These calculated values have been blurred a little, so none is exact.

System: the Si-vacancy pair (SiN–VN) in beta-silicon nitride; functional: approximate HSE06; metastable (2-/-) defect level below the bottom of the conduction band: about 2.16 eV.
Evaluating the metastable (3+/4+) defect level below the bottom of the conduction band for N on O's site next to a vacancy of O in rhombohedral LaAlO3 (R-3c) with approximate HSE06 gives 4.00 eV.
Note that the approximate HSE06 metastable (3-/2-) defect level below the bottom of the conduction band for F on O's site next to Ge on La's site in hexagonal La2O3 (P-3m1) (remark: the host may rearrange around F_O–Ge_La(-2)) is about 0.32 eV.
Property: metastable (+/2+) defect level below the bottom of the conduction band; system: Cl on S's site next to interstitial H in zinc-blende ZnS (F-43m) (remark: Cl_S–H_i(+2) is lower with its parts further apart); approximate HSE06 value: 1.0 eV.
The approximate HSE06 prediction for the metastable (+/2+) defect level below the bottom of the conduction band of the Ba-N pair (BaHf–NO) in monoclinic hafnium oxide (P2$_1$/c) is 3.34 eV.
Within approximate HSE06, the metastable (4+/5+) defect level below the bottom of the conduction band for the N-vacancy pair (NO–VZn) in IGZO (P2/m, ordered alloy) (remark: the host may rearrange around N_O–v_Zn(+5); N_O–v_Zn(+5) may not be converged; N_O–v_Zn can rearrange into a lower defect) comes to about 1.83 eV.
Density functional theory with approximate HSE06 puts the metastable (+/2+) defect level below the bottom of the conduction band for the S-Si pair (SO–SiGa) in monoclinic gallium oxide at about 3.70 eV.
The metastable (+/2+) defect level below the bottom of the conduction band for the S-vacancy pair (SO–VZn) in wurtzite zinc oxide (P6$_3$mc) (remark: S_O–v_Zn can rearrange into a lower defect), according to approximate HSE06, is about 2.22 eV.
Note on F on O's site next to N on O's site in HfSiO4 (I41/amd): metastable (-/0) defect level below the bottom of the conduction band with approximate HSE06 is 0.33 eV.
If you need the metastable (-/0) defect level below the bottom of the conduction band for Be on Si's site next to F on C's site in 4H-SiC (P63mc), approximate HSE06 gives 1.23 eV.
What does approximate HSE06 give for the metastable (2-/-) defect level below the bottom of the conduction band of Ca on Zr's site next to La on Zr's site in monoclinic ZrO2 (P21/c) (remark: the host may rearrange around Ca_Zr–La_Zr(-1))? 2.97 eV.
